Predictions of a model fitted to DFT for materials that may not exist:

Formula; Symmetry; Method; net magnetic moment μ [μB per atom]
monoclinic Ba2NpNbO6; C2/m, #12; ML-r2SCAN+U; 0.004
tetragonal YPO4; I41/amd, #141; ML-r2SCAN+rVV10; 0.000
monoclinic CuTiBi3; P2/m, #10; ML-DFT (r2SCAN); 0.001
cubic Ni6HfO8; Fm-3m, #225; ML-r2SCAN+U+rVV10; 0.001